crystal & method & remark & work of separation [J m-2] \\
\hline
Pt(001) on NiSi(011) (MnP structure) & ML-r²SCAN+rVV10 & this method failed a lab check & 4.50 \\
Zn(0001) on O-ended PdCoO2(0001) (delafossite structure) & ML-r²SCAN+rVV10 & this method failed a lab check & 2.39 \\
Ir(111) on PbO(001) & ML-r²SCAN+rVV10 & this method failed a lab check & 1.10 \\
Be(0001) on CdF$_2$(110) & ML-r²SCAN+rVV10 & this method failed a lab check & 1.23 \\
Ga(010) on Ta$_2$C(01$\bar{1}$1) & ML-r²SCAN+rVV10 & this method failed a lab check & 2.70 \\
NiAl(110) on TiSi-terminated Ti$_5$Si$_3$(10$\bar{1}$1) & ML-r²SCAN+rVV10 & this method failed a lab check & 3.03 \\
Ca(111) on NiGe(011) (MnP structure) & ML-r²SCAN+rVV10 & this method failed a lab check & 2.35 \\
Pd(001) on HfC(110) & ML-r²SCAN+rVV10 & this method failed a lab check & 4.62 \\
Cd(0001) on LaOCl(001) (matlockite structure) & ML-r²SCAN+rVV10 & this method failed a lab check & 0.30 \\
Mg(0001) on diamond-structured C(111) & ML-r²SCAN+rVV10 & this method failed a lab check & 0.93 \\
Ir(111) on Mo$_2$N(101) & ML-r²SCAN+rVV10 & this method failed a lab check & 4.06 \\
K(110) on BaWO$_4$(001) & ML-r²SCAN+rVV10 & this method failed a lab check & 0.30 \\
Cd(0001) on Ti-ended Ti3AlC2(0001) (312 MAX structure) & ML-r²SCAN+rVV10 & this method failed a lab check & 2.92 \\
Ir(111) on TaSi$_2$(0001) & ML-r²SCAN+rVV10 & this method failed a lab check & 5.61 \\
Ti(0001) on Ta$_3$N$_5$(110) & ML-r²SCAN+rVV10 & this method failed a lab check & 3.76 \\
Al$_3$Sc(111) on TiB(210) & ML-r²SCAN+rVV10 & this method failed a lab check & 3.10 \\
CuAu(101) on B-terminated NbB$_2$(0001) & ML-r²SCAN+rVV10 & this method failed a lab check & 2.75 \\
Sc(0001) on BeAl2O4(101) (olivine structure) & ML-r²SCAN+rVV10 & this method failed a lab check & 2.26 \\
Cu(111) on YTaO$_4$(010) & ML-r²SCAN+rVV10 & this method failed a lab check & 0.63 \\
Ag(111) on BeO(10$\bar{1}$0) & ML-r²SCAN+rVV10 & this method failed a lab check & 0.55 \\
Pt(111) on HfN(110) (rock salt structure) & ML-r²SCAN+rVV10 & this method failed a lab check & 4.60 \\
W(110) on 4H-structured SiC(10$\bar{1}$0) & ML-r²SCAN+rVV10 & this method failed a lab check & 4.19 \\
Ir(001) on W$_2$C(111) & ML-r²SCAN+rVV10 & this method failed a lab check & 4.91 \\
Tl(0001) on YAlO$_3$(010) & ML-r²SCAN+rVV10 & this method failed a lab check & 1.22 \\
Ag(001) on Ga2O3(01−12) (corundum structure) & ML-r²SCAN+rVV10 & this method failed a lab check & 1.08 \\
RuAl(110) on BaF$_2$(111) & ML-r²SCAN+rVV10 & this method failed a lab check & 0.56 \\
Pt(111) on Ta-terminated tungsten carbide-structured TaN(10$\bar{1}$2) & ML-r²SCAN+rVV10 & this method failed a lab check & 5.33 \\
Ta(110) on MoO2(010) (tugarinovite structure) & ML-r²SCAN+rVV10 & this method failed a lab check & 3.75 \\
Rh(001) on B-terminated ZrB$_2$(0001) & ML-r²SCAN+rVV10 & this method failed a lab check & 5.79 \\
Zn(0001) on CaTiO$_3$(100) & ML-r²SCAN+rVV10 & this method failed a lab check & 0.64 \\
Ta(110) on NiGe(011) & ML-r²SCAN+rVV10 & this method failed a lab check & 3.63 \\
Au(111) on La$_2$SiO$_5$(100) & ML-r²SCAN+rVV10 & this method failed a lab check & 0.76 \\